Formula, Symmetry, Method, Remark, Maximum zone-center phonon frequency (no LO-TO splitting) [cm⁻¹]
Rb2ScHfO3N, P2/m, ML-DFT-HSE06, without LO-TO splitting, 714
K3OCl, P-1, ML-r2SCAN+rVV10, without LO-TO splitting, 340
lanthanum triiodide, R-3, ML-r2SCAN+rVV10, without LO-TO splitting, 147
Mg2Co(SeO3)3, P63mc, ML-r2SCAN+U, without LO-TO splitting, 880
Gd2Sc4Bi3Te4Se, R3m, ML-r2SCAN+rVV10, without LO-TO splitting, 231
ZnYSnTe3, Cmcm, ML-r2SCAN+rVV10, without LO-TO splitting, 184
SrTiN2, P4/nmm, ML-DFT-r2SCAN, without LO-TO splitting, 808
Rb2TeSe3, I4/m, ML-r2SCAN+rVV10, without LO-TO splitting, 229
Ag7TaS6, P1, ML-r2SCAN+rVV10, without LO-TO splitting, 411
BiCdSe2Br, Pnma, ML-r2SCAN+rVV10, without LO-TO splitting, 205
Co4SnSe8, F-43m, ML-r2SCAN+rVV10, without LO-TO splitting, 292
ScZn3Ge3F21, P21, ML-DFT-r2SCAN, without LO-TO splitting, 691
strontium gallate, P21/c, ML-DFT-r2SCAN, without LO-TO splitting, 785
Sr2GeSbRuSe2S3, P1, ML-r2SCAN+rVV10, without LO-TO splitting, 372
CuMg30VO32, Pmmm, ML-r2SCAN+U, without LO-TO splitting, 645
LaRhF6, Fm-3m, ML-DFT-r2SCAN, without LO-TO splitting, 625
K4TaNb3O8, P63/mmc, ML-DFT-r2SCAN, without LO-TO splitting, 742
(H3O)LiSeO4, Pna21, ML-DFT-r2SCAN, without LO-TO splitting, 3343
ZnInTeCO7, R-3, ML-r2SCAN+U, without LO-TO splitting, 1221
Sr2Ca6Bi2S3O9, R-3c, ML-DFT-r2SCAN, without LO-TO splitting, 624
BaZnRu(PO4)2(O2), P-1, ML-r2SCAN+U, without LO-TO splitting, 1085
LiSc2HO3, C2/m, ML-r2SCAN+U, without LO-TO splitting, 1493
MgTi4C3, R3m, ML-DFT-r2SCAN, without LO-TO splitting, 685
LiCr3Ga6W2O20, P31, ML-r2SCAN+U, without LO-TO splitting, 860
KPbTiNbO6, C2/c, ML-DFT-r2SCAN, without LO-TO splitting, 880
LaYUAu3O7, P42/m, ML-r2SCANh, without LO-TO splitting, 716
dicesium trisulfide, Cmc21, ML-r2SCAN+rVV10, without LO-TO splitting, 472
La2GeSbS5, P21, ML-r2SCAN+rVV10, without LO-TO splitting, 355
Zn2In3O8, P63mc, ML-r2SCAN+U, without LO-TO splitting, 659
Ca2V3Ni2Ag3S6O28, C2/m, ML-r2SCAN+U, without LO-TO splitting, 1199
Li2Sr2(SO4)3, I213, ML-DFT-HSE06, without LO-TO splitting, 1217
ZnInPSe, R3m, ML-r2SCAN+rVV10, without LO-TO splitting, 318